Q: What does ML-r²SCAN and r²SCAN+rVV10 give for K<sub>7</sub>Sm<sub>7</sub>Mg<sub>2</sub>HgTe<sub>17</sub> (space group P-1)?
A: The static dielectric constant is 14.7.

Task: estimate the ML-r²SCAN+rVV10 result for C<sub>18</sub>H<sub>20</sub>CuN<sub>6</sub>O<sub>8</sub> (space group P-1).
Answer: bulk modulus 19.4 GPa

Q: What does ML-HSE06 + spin-orbit coupling give for an Al<sub>0.9375</sub>In<sub>0.0625</sub>Sb/In<sub>0.375</sub>Al<sub>0.3125</sub>Ga<sub>0.3125</sub>As heterostructure (substrate: MgS<sub>0.625</sub>Te<sub>0.375</sub>(110)) (remark: this method failed a lab check)?
A: The valence band offset of the first layer with respect to the second layer is 0.60 eV.

Task: estimate the ML-DFT (r2SCAN) result for Y8B7Ru8C (space group P-6m2).
Answer: formation energy from the elements -0.52 eV per atom